Properties predicted by machine learning for materials that may not exist (not simulated directly):

Task: estimate the ML-DFT (r2SCAN) result for a neutral missing Co atom (V<sub>Co</sub>) in Co2 La3 Zn9 (Imm2) (Co-rich conditions).
Answer: E<sub>f</sub> 0.38 eV

Task: estimate the ML-r2SCAN+rVV10 with HSE06 band edges result for a ZnWO<sub>4</sub> (010)/BaSe (100) heterostructure, lattice match 2.
Answer: valence band lineup (ZnWO<sub>4</sub> measured from BaSe) -2.59 eV

Task: estimate the ML-r2SCAN with HSE06 band edges result for the Pd<sub>2</sub>Si/O-terminated diamond (100) metal-semiconductor junction (remark: this method failed a lab check).
Answer: Schottky barrier height for electrons 3.07 eV

Q: What does ML-r2SCAN with hybrid band edges give for a-ZnO<sub>0.73</sub>N<sub>0.18</sub> in contact with GaN (remark: a learned potential made the glass; this method failed a lab check)?
A: The conduction-edge offset (Zn<sub>1</sub>O<sub>0.73</sub>N<sub>0.18</sub> relative to GaN) is -0.78 eV.

Task: estimate the ML-DFT (r2SCAN) result for Ca2ScGaO5 (Ima2).
Answer: electronic dielectric permittivity ε<sub>el</sub> (r2SCAN meta-GGA) 3.70

Q: What does ML-DFT (PBEsol) give for BaCaPd (P21/c)?
A: The ΔH<sub>f</sub> is -0.40 eV per atom.

Task: estimate the ML-hybrid DFT (HSE06) result for Ca1 S4 Sc2 (P2/m).
Answer: predicted E<sub>g</sub> 2.03 eV

Task: estimate the ML-r2SCAN+U result for a (101)-oriented surface of Au1 Fe1 Li2 O4 (P2/m) (from the bulk band edges).
Answer: IP 5.43 eV

Task: estimate the ML-r2SCAN+rVV10 result for amorphous Al54Si35P11 oxide (remark: a learned potential made the glass).
Answer: modulus of elasticity 91 GPa

Task: estimate the ML-r2SCAN with HSE06 band edges result for a missing K atom (V<sub>K</sub>) in Co1 K1 O2 (I-42d) (in the growth regime where the defect forms most readily) (remark: further charges may be stable).
Answer: E<sub>form</sub> (E<sub>F</sub> at midgap) 0.85 eV

Q: What does ML-r2SCAN+rVV10 give for monolayer SnO on Pt(110)?
A: The work per unit area to rigidly separate the interface is 2.98 J/m2.

Q: What does ML-r2SCAN+rVV10 with HSE06 band edges give for Mo (110) on TeO<sub>2</sub> (101)?
A: The Schottky barrier height for electrons is 1.77 eV.

Q: What does ML-DFT (r2SCAN) give for Hf1 O12 Tl2 U3 (R-3m)?
A: The CBM effective mass is 26.2 m_0.

Task: estimate the ML-HSE06+D3 result for Al1 Pt1 Te1 (P2<sub>1</sub>/c).
Answer: optical permittivity ε<sub>opt</sub> 17.4

Q: What does ML-PBEsol with spin–orbit coupling give for SrBe36Nb3GaCu (P63/mmc)?
A: The resistivity ρ at 300 K is 25.4 uOhm cm.

Task: estimate the ML-DFT (r2SCAN) result for Au1 Ca2 Mg1 N1 (P4/mmm).
Answer: predicted E<sub>g</sub> 0.00 eV

Task: estimate the ML-DFT (r2SCAN) result for CuWN2 (P63/mmc).
Answer: predicted E<sub>g</sub> 0.00 eV

Task: estimate the ML-DD-RSH-CAM result for Er on Pd's site in K2Pd3S4 (Fddd) (remark: further charges may be stable; 4f levels left out).
Answer: donor level (+/0) above E<sub>v</sub> 1.82 eV

Task: estimate the ML-DFT (r2SCAN) result for B10 Bi2 O19 Sr1 (C2) (remark: without LO-TO splitting).
Answer: highest-frequency Γ mode without LO–TO splitting 1553 cm⁻¹

Q: What does ML-HSE06 with spin–orbit coupling give for the junction between Al<sub>0.8125</sub>In<sub>0.1875</sub>Sb and Al<sub>0.4375</sub>In<sub>0.5625</sub>As on InAs(001) (remark: this method failed a lab check)?
A: The conduction band lineup (In<sub>0.5625</sub>Al<sub>0.4375</sub>As measured from In<sub>0.1875</sub>Al<sub>0.8125</sub>Sb) is -0.82 eV.

Task: estimate the ML-HSE06 with spin–orbit coupling result for the junction between In<sub>0.125</sub>Ga<sub>0.875</sub>As<sub>0.8125</sub>P<sub>0.1875</sub> and GaP<sub>0.125</sub>As<sub>0.875</sub> on AlAs(001) (remark: this method failed a lab check).
Answer: valence band lineup (In<sub>0.125</sub>Ga<sub>0.875</sub>As<sub>0.8125</sub>P<sub>0.1875</sub> measured from GaAs<sub>0.875</sub>P<sub>0.125</sub>) -0.02 eV

Q: What does ML-DFT (PBEsol) give for the (11-22) surface of Zr5CuSn3 (P63/mcm)?
A: The work function Φ is 3.96 eV.

Q: What does ML-DFT (r2SCAN) give for Sr8 Y1 (I4/mmm)?
A: The Drude plasma frequency is 1.79 eV.

Q: What does ML-DFT (r2SCAN) give for amorphous SiO<sub>2</sub>–CaO–La<sub>2</sub>O<sub>3</sub> (68 mol% SiO<sub>2</sub>, 28.9 mol% CaO, 3.1 mol% La<sub>2</sub>O<sub>3</sub>) (remark: a learned potential made the glass)?
A: The static relative permittivity is 7.5.

Task: estimate the ML-DFT (r2SCAN) result for V3Fe3Sn4 (P3m1).
Answer: incompressibility 89 GPa

Q: What does ML-r2SCAN with HSE06's shift give for amorphous HfO<sub>2</sub>–SiO<sub>2</sub>–Nb<sub>2</sub>O<sub>5</sub> (62.9 mol% HfO<sub>2</sub>, 24.7 mol% SiO<sub>2</sub>, 12.4 mol% Nb<sub>2</sub>O<sub>5</sub>) (remark: a learned potential made the glass; this method failed a lab check)?
A: The predicted optical band gap E<sub>g</sub> from the Tauc plot is 4.49 eV.

Task: estimate the ML-DFT (r2SCAN) result for Lu2 Mg1 S4 (P2/c).
Answer: electronic dielectric permittivity ε<sub>el</sub> (r2SCAN meta-GGA) 5.42

Task: estimate the ML-r2SCAN+rVV10 result for a (314)-oriented surface of C<sub>6</sub>H<sub>8</sub>O<sub>4</sub> (P1).
Answer: specific surface energy 0.19 J/m2

Q: What does ML-DFT (r2SCAN) give for Fe2 Si5 Ti4 (Ibam)?
A: The resistivity ρ at 300 K is 108 uOhm cm.

Task: estimate the ML-DFT (r2SCAN) result for Al4 Ca2 Co1 Ir1 (Amm2).
Answer: shear modulus 42.4 GPa

Task: estimate the ML-DFT (r2SCAN) result for Zr2Al5Fe3Ir6W4 (P-1).
Answer: Drude plasma frequency 1.98 eV

Task: estimate the ML-r2SCAN+rVV10 result for bilayer TiOS (remark: this method failed a lab check).
Answer: work of separation 0.318 J/m2